Machine-learning estimates, not calculations

{"formula": "WTe2(001) (Pmn21) on GeO2(100) (P42/mnm)", "xc": "surrogate r2SCAN+rVV10", "remark": "this method failed a lab check: work of separation", "work of separation [J m-2]": 0.27}
{"formula": "P63/mmc Na3Sb(0001) on Fm-3m PbTe(100)", "xc": "surrogate r2SCAN+rVV10", "work of separation [J m-2]": 0.51}
{"formula": "AgScO2(0001) (R-3m) on ScCl3(0001) (R-3)", "xc": "surrogate r2SCAN+rVV10", "work of separation [J m-2]": 0.48}
{"formula": "Fm-3m LaS(100) on F-43m AlAs(110)", "xc": "surrogate r2SCAN+rVV10", "remark": "this method failed a lab check: work of separation", "work of separation [J m-2]": 0.93}
{"formula": "LiF(100) (Fm-3m) on SnSb2Te4(0001) (R-3m)", "xc": "surrogate r2SCAN+rVV10", "work of separation [J m-2]": 0.2}
{"formula": "CuAl(11-2) (C2/m) on Ni(100) (Fm-3m)", "xc": "surrogate r2SCAN+rVV10", "work of separation [J m-2]": 4.09}
{"formula": "Li(110) deposited on YAlO3(010)", "xc": "surrogate r2SCAN+rVV10", "remark": "this method failed a lab check: a work of adhesion's change between two substrates", "work of separation [J m-2]": 2.96}
{"formula": "ZrO2(111) (P21/c) on Sr2In2O5(100) (Ima2)", "xc": "surrogate r2SCAN+rVV10", "work of separation [J m-2]": 1.42}
{"formula": "Fm-3m HfN(100) on P-62m TaN(11-20)", "xc": "surrogate r2SCAN+rVV10", "work of separation [J m-2]": 3.21}
{"formula": "TaAs(001) (I41md) on ZrH2(101) (I4/mmm)", "xc": "surrogate r2SCAN+rVV10", "work of separation [J m-2]": 3.04}
{"formula": "Ir(001) deposited on 4H-structured SiC(11−20)", "xc": "surrogate r2SCAN+rVV10", "remark": "this method failed its lab check", "work of separation [J m-2]": 4.17}
{"formula": "PtGe2(110) (Pnnm) on Bi2O2Se(101) (I4/mmm)", "xc": "surrogate r2SCAN+rVV10", "remark": "this method failed a lab check: work of separation", "work of separation [J m-2]": 0.53}
{"formula": "Mo5Si3(100) (I4/mcm) on Sr4As2O(001) (I4/mmm)", "xc": "surrogate r2SCAN+rVV10", "remark": "this method failed a lab check: work of separation", "work of separation [J m-2]": 1.64}
{"formula": "P63/mmc Dy(10-10) on Fd-3m YPt2(111)", "xc": "surrogate r2SCAN+rVV10", "work of separation [J m-2]": 3.5}
{"formula": "La(001) deposited on Sr-terminated SrZrO3(010)", "xc": "surrogate r2SCAN+rVV10", "remark": "this method failed a lab check: a work of adhesion's change between two substrates", "work of separation [J m-2]": 1.18}
{"formula": "Ni(111) deposited on PbWO4(001)", "xc": "surrogate r2SCAN+rVV10", "remark": "this method failed a lab check: a work of adhesion's change between two substrates", "work of separation [J m-2]": 0.96}